{"formula": "Y3Mg3Rh2Ag", "sg": "P-62m", "xc": "ML-r²SCAN", "intensity reflection coefficient at 450 nm [%]": 58.6}
{"formula": "La2IrSi", "sg": "P21/m, no. 11", "xc": "ML-r²SCAN", "elastic constant C13 [GPa]": 55}
{"formula": "Ba2TbRuO6", "sg": "P21/c, no. 14", "xc": "ML-r²SCAN", "speed of sound (longitudinal) [km/s]": 5.74}
{"formula": "Bi3VO7", "sg": "Pm", "xc": "ML-r2SCAN+U and HSE06", "maximum longitudinal piezoelectric voltage coefficient [mV m/N]": 110}
{"formula": "Y14Co4Si10Bi3Au3", "sg": "P4mm, no. 99", "xc": "ML-r²SCAN", "imaginary relative permittivity (2nk) at 633 nm": 16.5}
{"formula": "Cs6La2Cl3F9", "sg": "P21, no. 4", "xc": "ML-r2SCAN+rVV10", "elastic constant C66 [GPa]": 10.0}
{"formula": "FrFeSO", "sg": "P1", "xc": "ML-r2SCAN+rVV10", "Debye temp. [K]": 168}
{"formula": "Zr2(CN2)N2", "sg": "P-3m1, no. 164", "case": "at 300 K", "xc": "ML-r²SCAN", "lattice thermal conductivity (k_L) [W/(m K)]": 4.4}